Machine-learning estimates, not calculations

orthorhombic Ni₃B(011)/rhombohedral NiS(112̄0) junction; ML-estimated r²SCAN+rVV10; work per unit area to separate the interface into two free surfaces: 2.55 J m-2